At the ML-HSE06 + spin-orbit coupling level, the In<sub>0.5625</sub>Al<sub>0.4375</sub>As<sub>0.75</sub>Sb<sub>0.25</sub>/Ga<sub>0.75</sub>In<sub>0.25</sub>As interface, coherently strained to (001)-oriented InP (remark: this method failed a lab check) shows a CBO (In<sub>0.25</sub>Ga<sub>0.75</sub>As − In<sub>0.5625</sub>Al<sub>0.4375</sub>As<sub>0.75</sub>Sb<sub>0.25</sub>) of -0.4 eV.
At the ML-DFT (r2SCAN) level, the lithium calcium manganese oxide LiCa<sub>2</sub>MnO<sub>6</sub> (I4/m) shows a bulk modulus K of 114 GPa.
At the ML-r2SCAN+rVV10 level, Hg2BiSb3 (P41) (temperature: 300) shows a directionally averaged lattice thermal conductivity κ<sub>l</sub> at 300 K for a monoisotopic composition (Peierls–Boltzmann equation, r2SCAN) of 0.6 W/mK.
According to ML-r2SCAN+rVV10, SrS(100) (Fm-3m) deposited on Ta<sub>4</sub>AlC<sub>3</sub>(0001) (P6<sub>3</sub>/mmc) (remark: this method failed a lab check) has a work of separation (WoS) of 1.4 J m-2.
According to ML-r2SCAN+rVV10, Ta<sub>2</sub>Si(101) (I4/mcm) deposited on CuScO<sub>2</sub>(11-20) (P6<sub>3</sub>/mmc) (remark: this method failed a lab check) has a work of separation (WoS) of 2.3 J m-2.
According to ML-r2SCAN+rVV10 with HSE06 band edges, a film of NbC(100) (Fm-3m) on NaN<sub>3</sub>(01-12) (R-3m) (remark: this method failed a lab check) has an n-type SBH of 2.0 eV.
According to ML-r2SCAN with HSE06 band edges, a Co-for-Ga substitution (Co<sub>Ga</sub>) in gallium titanium oxide Ga<sub>2</sub>TiO<sub>5</sub> (Cmcm) (remark: further charges may be stable) has a trap level E<sub>t</sub> − E<sub>v</sub> (-/0) of 2.7 eV.
At the ML-r2SCAN+U level, the yttrium copper niobium oxide Y<sub>7</sub>Cu<sub>16</sub>NbO<sub>32</sub> (C2) shows a bulk modulus K of 174 GPa.
According to ML-DFT (r2SCAN), AcCdIn<sub>2</sub> intermetallic (Pnma) has a rigidity modulus of 27 GPa.
At the ML-DFT (r2SCAN) level, Nb2Sn3S8 (Pbam) shows an electron band mass of 0.8 m₀.
At the ML-r2SCAN+U level, a neutral vacancy on the Ru sublattice (v<sub>Ru</sub>) in ruthenium vanadium oxide RuV<sub>3</sub>O<sub>8</sub> (Iba2) (Ru-rich limit) shows a formation enthalpy of 2.5 eV.
According to ML-DFT (r2SCAN), non-crystalline hafnium aluminum magnesium oxide (Al/(Hf+Al+Mg) = 0.27, Mg/(Hf+Al+Mg) = 0.24) (remark: a learned potential made the glass) has a zero-frequency dielectric constant of 15.
At the ML-DFT (r2SCAN) level, In<sub>8</sub>Sn<sub>7</sub>SbPt<sub>8</sub> (P-3) shows a rigidity modulus of 35 GPa.
According to ML-DFT (r2SCAN), the (201) surface of La2Cu3AlGe4 (P-4m2) has a surface energy per unit area of 1.0 J m-2.
At the ML-r2SCAN+rVV10 level, ZrTe<sub>2</sub>(0001) (P-3m1) deposited on NbPd<sub>3</sub>(001) (I4/mmm) (remark: this method failed a lab check) shows a work of separation (WoS) of 1.7 J m-2.
According to ML-r2SCAN+rVV10 with HSE06 band edges, the ZrSe<sub>3</sub>(001) (P2<sub>1</sub>/m)/ZnAs(001) (Pbca) interface has a VBO (ZrSe<sub>3</sub> − ZnAs) of -0.5 eV.
According to ML-r2SCAN with HSE06's shift, non-crystalline aluminum zirconium oxide (Zr/(Al+Zr) = 0.31) (remark: a learned potential made the glass; this method failed a lab check) has a predicted Tauc bandgap E<sub>g</sub> of 5.5 eV.
According to ML-hybrid DFT (HSE06), a vacancy on the O sublattice (V<sub>O</sub>) in TaRb<sub>6</sub>HO<sub>5</sub> (F-43m) (remark: further charges may be stable) has a trap level E<sub>t</sub> − E<sub>v</sub> (-/0) of 4.3 eV.
According to ML-DFT (r2SCAN), non-crystalline silicon aluminum titanium oxide (Al/(Si+Al+Ti) = 0.3, Ti/(Si+Al+Ti) = 0.19) (remark: a learned potential made the glass) has a predicted bandgap energy with band tails included of 3.1 eV.
According to ML-hybrid DFT (HSE06), a S antisite on the Na site (S<sub>Na</sub>) in Cu<sub>2</sub>Cr<sub>2</sub>TiSc<sub>2</sub>Na<sub>2</sub>S<sub>10</sub> (C2/m) (remark: further charges may be stable) has a trap level E<sub>t</sub> − E<sub>v</sub> (0/+) of 0.5 eV.
At the ML-r2SCAN+rVV10 level, monolayer MoSi<sub>2</sub>N<sub>4</sub> in contact with TiS<sub>2</sub> shows an unrelaxed interfacial cleavage energy of 0.3 J m-2.
At the ML-DFT (r2SCAN) level, SrPdIn<sub>6</sub> intermetallic (P4/mmm) shows an ω<sub>p</sub> of 5.2 eV.
According to ML-DFT (r2SCAN), the zirconium titanium carbide Zr<sub>5</sub>TiC<sub>6</sub> (C2/m) has a ρ(300 K) of 20 uOhm cm.
According to ML-HSE06 + spin-orbit coupling, the GaSb<sub>0.625</sub>As<sub>0.375</sub>/In<sub>0.5</sub>Ga<sub>0.5</sub>As<sub>0.625</sub>Sb<sub>0.375</sub> interface, coherently strained to (001)-oriented In<sub>0.25</sub>Ga<sub>0.75</sub>As (remark: this method failed a lab check) has a CBO (In<sub>0.5</sub>Ga<sub>0.5</sub>As<sub>0.625</sub>Sb<sub>0.375</sub> − GaAs<sub>0.375</sub>Sb<sub>0.625</sub>) of -0.4 eV.
At the ML-r2SCAN with HSE06 band edges level, a film of MgY on diamond(110) (remark: this method failed a lab check) shows an n-type SBH of 4.3 eV.
At the ML-r2SCAN+rVV10 with HSE06 band edges level, a film of Co<sub>2</sub>Al<sub>9</sub>(001) (P2<sub>1</sub>/c) on MgS(100) (Fm-3m) (remark: this method failed a lab check) shows an n-type SBH of 1.1 eV.
At the ML-hybrid DFT (HSE06) level, a P-for-S substitution (P<sub>S</sub>) in germanium(IV) sulfide (P4<sub>2</sub>/nmc) (remark: further charges may be stable) shows a trap level E<sub>t</sub> − E<sub>v</sub> (0/+) of 1.1 eV.
At the ML-r2SCAN+rVV10 level, the TaIrTe<sub>4</sub> bilayer (remark: this method failed a lab check) shows a reversible work of separation per unit interface area of 0.35 J m-2.
According to ML-r2SCAN+rVV10, ordered ZnTe<sub>0.75</sub>Se<sub>0.25</sub> (I-42m) (temperature: 300) has a directionally averaged lattice thermal conductivity κ<sub>l</sub> at 300 K for a monoisotopic composition (Peierls–Boltzmann equation, r2SCAN) of 13 W/mK.
According to ML-HSEsol, zinc tin trioxide (R3c) has a predicted energy gap of 3.2 eV.
At the ML-DFT (r2SCAN) level, ZrScAg<sub>3</sub>Pt<sub>2</sub> intermetallic (C2/m) shows a predicted energy gap of 0.0 eV.
According to ML-r2SCAN+rVV10, SiTeS (C2/c) has an E<sub>f</sub> of -0.4 eV per atom.